Machine-learning estimates for materials that may not exist:

crystal; theory; remark; work of separation [J/m²]
rhodium (001)/tungsten carbide-structured tantalum nitride (10−10) interface; ML-r2SCAN+rVV10; this method failed a lab check; 3.29
tungsten (110)/tantalum disilicide (10−11) interface; ML-r2SCAN+rVV10; this method failed a lab check; 4.46